BaFe2Al9 [P6/mmm], (11-22) slab | ML-r2SCAN meta-GGA | surface energy γ: 1.29 J m⁻²
TiMg8Si7Sb16 [I-4], (132) slab | ML-r2SCAN meta-GGA | surface energy γ: 0.59 J m⁻²
K3Na2OsO6 [C2/m], (20-1) slab | ML-r2SCAN+rVV10 | surface energy γ: 0.58 J m⁻²
RbHgAs [P6_3/mmc], (20-21) slab | ML-r2SCAN meta-GGA | surface energy γ: 0.32 J m⁻²
Ba2Cu3 [Cmcm], (151) slab | ML-r2SCAN meta-GGA | surface energy γ: 0.48 J m⁻²
ReNbSi [I4/mmm], (001) surface | ML-r2SCAN meta-GGA | surface energy γ: 2.10 J m⁻²
Cs3KCdCl6 [R-3c], (01-15) slab | ML-r2SCAN+rVV10 | surface energy γ: 0.31 J m⁻²
Mn3GaN [Pm-3m], (110) slab | ML-r2SCAN meta-GGA | surface energy γ: 1.49 J m⁻²
Sc3SiS2 [C2/m], (131) slab | ML-r2SCAN meta-GGA | surface energy γ: 0.73 J m⁻²
SrAlF5 [C2/c], (100) slab | ML-r2SCAN meta-GGA | surface energy γ: 0.48 J m⁻²
Hf2Nb3Cu2 [I4/mmm], (105) slab | ML-r2SCAN meta-GGA | surface energy γ: 2.11 J m⁻²
BaAl12O19 [Pm-3m], (110) surface | ML-r2SCAN meta-GGA | surface energy γ: 2.12 J m⁻²
In15AlTe8Se8 [R3m], (11-20) slab | ML-r2SCAN meta-GGA | surface energy γ: 0.48 J m⁻²
Sr2Rh3Ga5 [Ibam], (121) slab | ML-r2SCAN meta-GGA | surface energy γ: 1.06 J m⁻²
Tl3PS3 [Cm], (20-1) slab | ML-r2SCAN+rVV10 | surface energy γ: 0.29 J m⁻²
Y4NiAg3 [P4/mmm], (100) slab | ML-r2SCAN meta-GGA | surface energy γ: 1.26 J m⁻²
IrAu3Si2 [P-4m2], (112) slab | ML-DFT (PBEsol) | surface energy γ: 1.15 J m⁻²
Ca4HfP2Se3 [R-3m], (10-14) surface | ML-r2SCAN+rVV10 | surface energy γ: 0.66 J m⁻²
YAuAl2 [Cmcm], (130) slab | ML-r2SCAN meta-GGA | surface energy γ: 1.31 J m⁻²
Li2GeSiS4 [I-42m], (101) slab | ML-r2SCAN meta-GGA | surface energy γ: 0.30 J m⁻²
ZrScSe [Immm], (010) slab | ML-r2SCAN+rVV10 | surface energy γ: 1.25 J m⁻²
MgZnNi2O4 [P-1], (101) slab | ML-r2SCAN meta-GGA | surface energy γ: 1.10 J m⁻²
Sr9Bi2Te6 [P-1], (10-2) surface | ML-r2SCAN+rVV10 | surface energy γ: 0.49 J m⁻²
Li3Cd8VS12 [P-4], (121) slab | ML-r2SCAN meta-GGA | surface energy γ: 0.47 J m⁻²